Surrogate-model predictions

Compound; Method; Remark; Ideal work of separation [J m-2]
NiAl(110) on LiGaO2(010) (β-NaFeO2 structure); surrogate r2SCAN+rVV10; this method failed a lab check: a work of adhesion's change between two substrates; 1.56
Os(0001) on SiC(11−20) (4H structure); surrogate r2SCAN+rVV10; this method failed its lab check; 4.22
Pb(111) on BaO(001) (rock salt structure); surrogate r2SCAN+rVV10; this method failed a lab check: a work of adhesion's change between two substrates; 0.55
film of P4/mmm TlAlF₄(001) on Pmc2₁ ScAlN₂(010) [wurtzite (10-10)]; surrogate r2SCAN+rVV10; -; 0.64
Im-3m Li(110) on I4/mmm La2BiO2(103); surrogate r2SCAN+rVV10; -; 1.1
film of Fm3̄m BaSe(100) on R3̄c GaF₃(101̄4); surrogate r2SCAN+rVV10; -; 0.79
film of Pm3̄m VIr₃(100) on I4/mmm VNi₃(112); surrogate r2SCAN+rVV10; -; 5.67
CuPd(110) coating on scheelite-type CaMoO₄(001); surrogate r2SCAN+rVV10; this method failed a lab check: a work of adhesion's change between two substrates; 0.74
La(001) coating on Ti-terminated aluminium diboride-type TiB₂(0001); surrogate r2SCAN+rVV10; this method has passed no lab check, and failed one on pairs that react; 2.63
Sr(111) on Mo5Si3(101) (W5Si3 structure); surrogate r2SCAN+rVV10; this method has passed no lab check, and failed one on pairs that react; 2.2
film of P6̄2m SrP(101̄0) on Fddd Ag₂SeO₄(011); surrogate r2SCAN+rVV10; -; 1.89
film of Cmcm TiSi₂(010) on P6₃mc CuI(112̄0); surrogate r2SCAN+rVV10; this method failed a lab check: work of separation; 1.19
film of Pm3̄n Nb₃Ge(100) on I4/mmm Ba₂ZrS₄(001); surrogate r2SCAN+rVV10; this method failed a lab check: work of separation; 1.83
film of P6/mmm TiB₂(0001) on F4̄3m CdS(111)B; surrogate r2SCAN+rVV10; this method failed a lab check: work of separation; 3.78
film of Fm3̄m LaSe(100) on P4₂/mnm IrO₂(110); surrogate r2SCAN+rVV10; -; 3.62
film of P6₃/mmc Ru(0001) on P6₃/mmc Ta₄AlC₃(0001); surrogate r2SCAN+rVV10; -; 5.8
Fm-3m HgF2(100) on P4mm PbTiO3(210); surrogate r2SCAN+rVV10; -; 1.6
film of P6₂22 TaGe₂(101̄0) on I4/mmm Li₂CN₂(101); surrogate r2SCAN+rVV10; this method failed a lab check: work of separation; 1.08
P6/mmm NbAu2(11-20) on Pa-3 PdAs2(100); surrogate r2SCAN+rVV10; -; 2.54
film of Fm3̄m ThN(100) on Ibam Ti₆Ge₅(010); surrogate r2SCAN+rVV10; -; 2.21
film of Pnnm Pd₂B(101) on Fm3̄m Cu(111); surrogate r2SCAN+rVV10; -; 2.94
film of P6₃/mmc Ti₂GaC(0001) on P6₃/mmc Re(101̄1); surrogate r2SCAN+rVV10; -; 5.75
film of Pnma Ni₂Ge(100) on Cmcm NbB(010); surrogate r2SCAN+rVV10; -; 4.15
film of I4/mcm CoSn₂(110) on I4̄2m V₃S(110); surrogate r2SCAN+rVV10; -; 2.27